Pm-3m ScPt3(110) on P63/mmc InSe(0001) by ML-r²SCAN+rVV10 with HSE06 band edges (remark: this method failed a lab check) -> electron injection barrier 0.24 eV
H in Pd at 600 K by ML-DFT (r2SCAN) -> Gibbs energy of GB segregation -0.12 eV
CsHSO5·H2O (C2/c) by ML-r²SCAN+rVV10 -> valence-band hole effective mass 19.7 m0
a-Lu0.6Ga0.4O1.09P0.27 on SiGe by ML-r²SCAN with hybrid band edges (remark: a learned potential made the glass; this method failed a lab check) -> barrier height for electrons going from SiGe to Lu0.6Ga0.4O1.09P0.27 1.50 eV
AuAs2 (Pbcn), V_As migration, path: the easiest by ML-r²SCAN on a learned potential's paths -> migration energy ΔEm 0.59 eV
BeCo in contact with Ga2AsP(001) by ML-DFT (r2SCAN) -> specific interfacial energy 1.03 J/m²
BaZn3O4 (Cm), N on O's site by ML-hybrid DFT (HSE06) (remark: further charges may be stable) -> acceptor level (-1/0) above Ev 1.40 eV
Pb3W on amorphous ZrO2 with 4.5 O/nm² between them by ML-DFT (r2SCAN) (remark: a learned potential made the glass; this method failed a lab check) -> WF_eff 4.40 eV
Td-WTe2/1L-h-BN by ML-r²SCAN+rVV10 with HSE06 band edges (remark: this method failed a lab check) -> electron injection barrier 3.49 eV
Ra2SrF6 (Immm) by ML-hybrid DFT (HSE06) -> predicted electronic band gap 8.20 eV
hexagonal Ru(10-11)/trigonal SnS2(0001) stack by ML-r²SCAN+rVV10 (remark: this method failed a lab check) -> interface separation energy 3.09 J/m²
Ba2YGaO5 (P2_1/c) by ML-hybrid DFT (HSE06) -> static k value 18.1